compound & space group & theory & density [g/cm³] \\
\hline
triclinic C18H26CaBr4O4P2 & P-1 & ML-r2SCAN+rVV10 & 1.89 \\
tetragonal thallium gold selenide TlAuSe2 & I-42d & ML-r2SCAN+rVV10 & 8.24 \\
orthorhombic O6 Si1 Sn2 & Pnma & ML-r2SCAN+rVV10 & 6.14 \\
tetragonal Zr-W-Zn compound Zr4WZn3 & P4/mmm & ML-DFT-r2SCAN & 8.33 \\
Sc2CoZnAl4 & Amm2 & ML-DFT-r2SCAN & 4.10 \\
tetragonal lithium uranium vanadium oxide Li2U3V2O15 & I4_1/amd & ML-DFT-r2SCAN & 5.18 \\
monoclinic calcium scandium tungsten nitride CaSc2W3N6 & C2/m & ML-DFT-r2SCAN & 9.5 \\
Bi3Ru4As3Se8 & P21 & ML-r2SCAN+rVV10 & 8.63 \\